# Approximate values from a learned model for known or invented materials (not first-principles results)

Calculations on the La2SiO5(−101)–Pb(111) interface with ML-r2SCAN+rVV10 with HSE06 band edges yield an n-type Schottky barrier of 2.8 eV. Calculations on Sn–Ga–Zn–O glass (16.6 at.% Sn, 12.4 at.% Ga, 9.7 at.% Zn and 61.4 at.% O) with ML-DFT (r2SCAN) (remark: a learned potential made the glass) yield a DC dielectric constant of 14. Calculations on La25.6Al10Lu4.4O60 glass with ML-r2SCAN+rVV10 (remark: a learned potential made the glass) yield a formation energy relative to the pure elements of -3.6 eV/atom. With ML-DFT (r2SCAN), we obtain for Rb3YSi6O15 [C2/m] a κL (avg., isotopically pure, 300 K, r2SCAN-BTE) of 1.5 W m-1 K-1. With ML-r2SCAN+rVV10 with HSE06 band edges, we obtain for an As_Se center in mercuric selenide (HgSe) [P3_221] (in the growth that favours it most) (remark: further charges may be stable) an E_form (EF at midgap) of 0.6 eV. Calculations on MoHg7SbP12 [P-3] with ML-r2SCAN+rVV10 yield an estimated band-gap energy of 0.0 eV. Calculations on the (001) surface of BaMg2As2 [C2221] with ML-RPBE yield an energy of nitrogen adsorption with the revised Perdew–Burke–Ernzerhof (RPBE) functional of 1.3 eV. Calculations on YbPtAl4 [Cmme] with ML-DFT (r2SCAN) yield an electrical resistivity at 300 K of 18 uOhm cm. Calculations on the (0001) facet of Zn2Ir3 [R-3m] with ML-DFT (r2SCAN) yield a surface energy σ of 1.4 J/m². Calculations on MnAs/AlGaAs2(001) with ML-DFT (r2SCAN) yield an interface energy of 1.9 J/m². With ML-DFT (r2SCAN), we obtain for the (10-2) facet of Na4LiTl3Se6O26 [P-1] a surface energy σ of 0.3 J/m². With ML-r2SCAN+rVV10 with HSE06 band edges, we obtain for a LaSb(100) contact on hexagonal MoTe2(0001) (remark: this method failed a lab check) an n-type Schottky barrier of 0.2 eV.